Estimated by a model fitted to DFT

## PbFCl-type BaHBr(001) covered by cubic NbC(100)
ML-estimated r2SCAN+rVV10 results
remark: this method failed a lab check: work of separation
separation work: 0.5 J m-2